* LiZn(111)/TmOI(001) interface: ML-r2SCAN+rVV10 with HSE06 band edges (remark: this method failed a lab check; 4f levels left out) n-type barrier height 0.41 eV
* orthorhombic Cu9Ga2Cd4CaSr4 (space group Amm2): ML-r2SCAN meta-GGA predicted Eg 0.00 eV
* (La2O3)0.351(SrO)0.649 glass: ML-r2SCAN meta-GGA (remark: a learned potential made the glass) low-frequency dielectric constant 19.2
* CuZn(110) on MgAl2O4(001) (spinel structure): ML-r2SCAN+rVV10 (remark: this method failed a lab check) ideal work of separation (W_sep) 0.58 J/m2
* PtPb4/InP(001): ML-r2SCAN meta-GGA interfacial energy σ 0.63 J/m2
* GaP3O9 (space group P21/c), (011) surface, from the bulk band edges: ML-r2SCAN meta-GGA VBM depth below vacuum 8.64 eV
* monoclinic Sr3Se3Zn2RuO12 (space group Cm): ML-r2SCAN meta-GGA formation energy from the elements -1.75 eV/atom
* hexagonal TiWSnN4 (space group P6_3): ML-r2SCAN meta-GGA formation energy from the elements -0.64 eV/atom
* monoclinic AuNaS (space group P2_1): ML-r2SCAN, quasi-harmonic to first order mean linear thermal expansion coefficient at 300 K from r2SCAN 21.9 ×10⁻⁶ K⁻¹
* amorphous SiO2/HfO2 with an oxide layer of 50% V and 50% Sc: ML-r2SCAN meta-GGA (remark: a learned potential made the glass; this method failed a lab check; the HfO2 is largely crystalline) Vt shift -0.156 V
* monoclinic K2Ca(BeO4)2·H2O (space group P2_1/m): ML-r2SCAN meta-GGA electronic contribution to the dielectric constant 2.41
* rhombohedral Al2AsP (space group R3m), temperature: 300: ML-r2SCAN meta-GGA mean κ_lat at 300 K with no phonon–isotope scattering (r2SCAN phonon BTE) 64 W/m·K
* monoclinic FeYRb2O4 (space group P2/m): ML-r2SCAN+U average electron effective mass 10.7 m_e
* orthorhombic discandium trisulfide (space group Pnma), (001) facet: ML-r2SCAN meta-GGA surface energy 0.69 J/m2
* orthorhombic Rh5FeSc6 (space group Immm), (110) facet: ML-r2SCAN meta-GGA vacuum work function 3.59 eV
* monoclinic ZnCu2SiS2Se2 (space group C2): ML-DD-r2SCANH with spin-orbit coupling predicted Eg 2.22 eV
* hexagonal BaC18H (space group P-6), (10-10) facet: ML-RPBE RPBE Ead(CO) -1.29 eV
* a-SiO2/a-HfO2 heterostructure with a ternary oxide interlayer of 50 cation% Ag and 50 cation% Zr: ML-r2SCAN meta-GGA (remark: a learned potential made the glass; this method failed a lab check; the HfO2 is largely crystalline) Vt shift -0.677 V
* cubic AuCu7 (space group Fm-3m): ML-r2SCAN meta-GGA plasma energy 7.87 eV
* crystalline Ta3WN4/amorphous HfO2 stack: ML-r2SCAN meta-GGA (remark: a learned potential made the glass) unrelaxed interfacial separation energy per unit area 1.31 J/m2
* monoclinic Tc2La5O12 (space group C2/m): ML-r2SCAN meta-GGA static k value 20.6
* orthorhombic Ca15P2N3Cl15 (space group Ibam), at 300 K: ML-r2SCAN+rVV10 isotopically pure κph 1.65 W/m·K
* LaSb5O12(10-14)/TiS3(001): ML-r2SCAN+rVV10 with HSE06 band edges VBO (LaSb5O12 relative to TiS3) -1.30 eV
* trigonal Ta7Ti10C16O2 (space group P-3m1), (0001) facet: ML-r2SCAN meta-GGA vacuum work function 5.67 eV
* Ta2AlC/CdS(0001): ML-r2SCAN meta-GGA interfacial energy σ -0.45 J/m2
* rhombohedral Ti2NiMgO6 (space group R3): ML-HSE06 hybrid DFT predicted Eg 4.55 eV
* In0.0625Al0.25Ga0.6875N/InAlN (In content 25%) interface, (0001) orientation, at the in-plane lattice constant of AlN: ML-HSE06 + SOC (remark: this method failed a lab check) CBO (In0.25Al0.75N relative to In0.0625Al0.25Ga0.6875N) -0.12 eV
* tetragonal NaCs2IF6 (space group I4/mmm): ML-r2SCAN meta-GGA effective hole mass 11.9 m_e
* ML MoSSe (Se side down) on a Hf(0001) electrode: ML-r2SCAN+rVV10 with HSE06 band edges (remark: this method failed a lab check) n-type barrier height 0.79 eV
* β-Al0.75In0.25GaO3/β-(Al0.75Ga0.25)2O3 interface, (001) orientation, at the in-plane lattice constant of β-Al0.25Ga1.75O3: an ML model of a dielectric-dependent hybrid + SOC (remark: this method failed a lab check) CBO (β-Al1.5Ga0.5O3 relative to β-Al0.75In0.25GaO3) 0.86 eV
* tetragonal VTi15Al16O48 (space group I4mm): ML-r2SCAN meta-GGA predicted Eg 0.21 eV
* tetragonal Rh2Ir9Ni4Co2Zr (space group P4/mmm): ML-r2SCAN meta-GGA shear elastic modulus 146 GPa